Estimates, from a fitted model

Here, La₀.₉₅₀₆Ce₀.₀₂₉₄FeO₃ has an ML-estimated band gap of 2.42 eV.

Here, Cu2AgSnAsSe5 has an ML-estimated band gap of 0.82 eV.

Here, TeIrSi has an ML-estimated band gap of 0.94 eV.

Here, Na0.5GeHg0.15Mg1.6S4 has an ML-estimated band gap of 3.46 eV.